Estimates, from a fitted model

Likewise, CGa2Mn2Pr possesses an ML-estimated elastic constant C12 of 30.9 GPa.